Estimates, from a fitted model

compound | ML-estimated volume per atom V₀ [Å³/atom]
P4/mmm Ba3Lu2SO5: 19.06
K6Hg3P4S16: 26.0
RbHoTe3Hg: 34.8
NbSiNi: 13.52
Gd5Dy5Cd4: 28.6
Mg2SmTaO6: 11.67
NiAgB3F12: 12.35
Cs2TlSbF6: 22.7
P-6 Yb2Rh12P7: 14.14
Mg3H2NiSeO8: 9.97
P21/m GdVS2O8: 12.60
TaTbPrCrO7: 12.35
PH6AgC4N2F6: 11.23
Sc5C2Br9: 25.1
H7C4IBrNCl2: 15.23
Y3Ge2H2ClO9: 12.92
MnC14BrO5F7: 14.36
Tm3Co29Ge4B10 (No. 129): 10.75
Ta2CSe: 15.21
Cu3Mg2BiF0.01O5.99: 11.99
Na9Ca9In3As2P14: 23.2
SrSGeO6: 12.36
Ca2Ag4As3: 20.5
EuMn2Sn2: 23.5
CaHo2Ge2: 24.6
CrIn14Br16: 32.3
Fe0.0606Zn0.9494Co2.97N0.95O0.07: 10.55
K0.99Na0.01Sb2: 36.8
PH6AuC4O2F6: 11.69
Ba4Cl2O3: 24.8
Fe0.96Co0.04Ge2: 14.38
Ba3N0.94O0.04Y0.7Bi0.3: 36.6